{"formula": "PtTiCaSrO₆", "sg": "Fm3̄m, #225", "xc": "ML-r²SCAN shifted to the HSE06 gap", "onset of direct absorption at 10 per μm [eV]": 3.89}
{"formula": "YPb₂SbO₆", "sg": "C2, #5", "xc": "ML-r²SCAN shifted to the HSE06 gap", "onset of direct absorption at 10 per μm [eV]": 4.39}
{"formula": "Rh₆YLaB₄", "sg": "Pmmm, #47", "xc": "ML-r2SCAN", "Debye temperature [K]": 467}
{"formula": "La3UO6Cl3", "sg": "P63/m", "xc": "ML-r2SCAN", "mean longitudinal polar phonon [meV]": 45.3}
{"formula": "C₁₈H₂₈I₄N₄O₁₀S₂Zn", "sg": "P1̄, #2", "xc": "ML-r²SCAN with spin–orbit coupling", "valence spin splitting [meV]": 0.00}
{"formula": "tetragonal Cu₂S (100) with an orthorhombic Ru₄Si₃ (001) overlayer", "xc": "ML-r²SCAN+rVV10", "interface dipole [eV]": -0.31}
{"formula": "ScZrSi2", "sg": "P21/m", "xc": "ML-r2SCAN", "density [g/cm³]": 4.49}
{"formula": "FeLa₂BaTe₅", "sg": "I4/mcm, #140", "case": "(112) slab", "xc": "ML-r2SCAN", "estimated gap at face [eV]": 0.29}
{"formula": "ZnPtCa", "sg": "Pnma, #62", "xc": "ML-r2SCAN", "absorption of a small sphere in water (400 to 700 nm) [μm²/μm³]": 18.8}
{"formula": "Ni₃Mg₂B₆", "sg": "Cmmm, #65", "xc": "ML-r2SCAN", "volume [Å³/atom]": 9.06}
{"formula": "NiSrOS", "sg": "Cmc2₁, #36", "xc": "ML-r²SCAN shifted to the HSE06 gap", "birefringence at long wavelengths": 0.37}
{"formula": "CuRhSrSi₂", "sg": "I4̄m2, #119", "xc": "ML-r2SCAN", "density [g/cm³]": 5.77}
{"formula": "Li3VO4", "sg": "I-43m", "case": "interstitial V, in the growth that favours it most", "xc": "ML-r²SCAN with HSE06 band edges", "remark": "further charges may be stable", "formation energy with Fermi level at valence band top (charge +1) [eV]": -1.04}
{"formula": "Ni₆CuNbO₁₃", "sg": "P4̄2m, #111", "xc": "ML-r²SCAN+U", "vibrational free energy (298 K) [meV/atom]": 52}
{"formula": "ScNbO4", "sg": "C2/c", "case": "at 300 K", "xc": "ML-r2SCAN", "four phonon percent of heat carrying phonons scattering": 8.6}
{"formula": "amorphous Si40H36N24 at 2.170 g/cm³", "xc": "ML-r²SCAN+rVV10", "remark": "a learned potential made the glass", "mean bond length [Å]": 1.903}